Approximate values: calculated results with some random noise added.

Next is bismuth substituted for arsenic at the interface of AlAs grown on GaAs(001) (incorporated dose: 1.56x10^14 at/cm2), where approximate HSE06 hybrid DFT puts the change in the band discontinuities ΔE$_v$ and ΔE$_c$ (AlAs minus GaAs) at about 0.0 eV.
For reference, the approximate HSE06 hybrid DFT band offset shift (Ge − Si$_{0.25}$Ge$_{0.75}$) for lead replacing germanium or silicon at the interface between the Ge layer and the Si$_{0.25}$Ge$_{0.75}$(001) substrate (incorporated dose: 1.59x10^14 at/cm2) (remark: the alloy is an ordered stand-in) is about 0.02 eV.
Using approximate r2SCAN meta-GGA, we find that the shift in band alignment of Si$_{0.5}$Ge$_{0.5}$ with respect to silicon for C in place of Ge or Si at the interface of Si0.5Ge0.5 on Si(110) (0.6×10¹⁴ per cm²) (remark: the alloy is an ordered stand-in) is 0.0 eV.
The value we adopt for the approximate HSE06 hybrid DFT band offset shift (Si − Si$_{0.75}$Ge$_{0.25}$) of N in place of Ge or Si at the interface of Si on Si0.75Ge0.25(001) (1.66×10¹⁴ per cm²) (remark: another sort of site lies lower; the alloy is an ordered stand-in; a nearly equal site gives another shift) is about -0.1 eV.
For Fe substituting for Al or Ga at the Al$_{0.5}$Ga$_{0.5}$As/GaAs(001) interface (incorporated dose: 1.56x10^14 at/cm2), approximate HSE06 hybrid DFT gives the change in the band discontinuities ΔE$_v$ and ΔE$_c$ (Al$_{0.5}$Ga$_{0.5}$As minus GaAs) as about -0.01 eV.
Approximate r2SCAN meta-GGA predicts the band offset shift (Si − Si$_{0.75}$Ge$_{0.25}$) for N substituting for Ge or Si at the Si/Si$_{0.75}$Ge$_{0.25}$(001) interface (incorporated dose: 1.66x10^14 at/cm2) (remark: another sort of site lies lower; the alloy is an ordered stand-in; a nearly equal site gives another shift) to be about -0.1 eV.
For phosphorus substituted for antimony at the interface of InAs grown on GaSb(001) (incorporated dose: 1.33x10^14 at/cm2), approximate HSE06 hybrid DFT gives the change in the band discontinuities ΔE$_v$ and ΔE$_c$ (InAs minus GaSb) as about 0.0 eV.
The predicted shift in band alignment of Si$_{0.5}$Ge$_{0.5}$ with respect to silicon for an interstitial O atom at the Si$_{0.5}$Ge$_{0.5}$-on-Si(110) interface (incorporated dose: 1.19x10^14 at/cm2) (remark: the alloy is an ordered stand-in), using approximate r2SCAN meta-GGA, is 0.0 eV.
The entry for N substituting for As or P at the In$_{0.5}$Ga$_{0.5}$P/GaAs(001) interface (incorporated dose: 0.78x10^14 at/cm2) records the approximate r2SCAN meta-GGA change in the band discontinuities ΔE$_v$ and ΔE$_c$ (In$_{0.5}$Ga$_{0.5}$P minus GaAs) as 0.0 eV.
We consider Cd substituting for Ga or In at the In$_{0.25}$Ga$_{0.75}$N/GaN(0001) interface (incorporated dose: 2.85x10^14 at/cm2) (remark: a nearly equal site gives another shift), for which the approximate r2SCAN meta-GGA change in the band discontinuities ΔE$_v$ and ΔE$_c$ (In$_{0.25}$Ga$_{0.75}$N minus GaN) is about 0.2 eV.
With the approximate HSE06 hybrid DFT functional, the change in the band discontinuities ΔE$_v$ and ΔE$_c$ (In$_{0.5}$Ga$_{0.5}$P minus GaAs) for Sb substituting for As or P at the In$_{0.5}$Ga$_{0.5}$P/GaAs(001) interface (incorporated dose: 1.56x10^14 at/cm2) works out to about 0.00 eV.
The predicted band alignment shift δ(E_Ge − E_Si) for Pb replacing Ge or Si at the interface between Ge and the Si(110) substrate (incorporated dose: 1.59x10^14 at/cm2), using approximate HSE06 hybrid DFT, is -0.03 eV.
The approximate HSE06 hybrid DFT prediction for the change in the band discontinuities ΔE$_v$ and ΔE$_c$ (In$_{0.25}$Ga$_{0.75}$As minus GaAs) of B substituting for Ga or In at the In$_{0.25}$Ga$_{0.75}$As/GaAs(001) interface (incorporated dose: 1.56x10^14 at/cm2) is 0.00 eV.
Using approximate r2SCAN meta-GGA, we find that the change in the band discontinuities ΔE$_v$ and ΔE$_c$ (Al$_{0.25}$Ga$_{0.75}$As minus GaAs) for In substituting for Al or Ga at the Al$_{0.25}$Ga$_{0.75}$As/GaAs(001) interface (incorporated dose: 1.56x10^14 at/cm2) is about 0.01 eV.
System: S substituting for Ge at the interface between GaAs and the Ge(001) substrate (incorporated dose: 1.55x10^14 at/cm2); functional: approximate HSE06 hybrid DFT; shift in band alignment of GaAs with respect to germanium: about 0.45 eV.
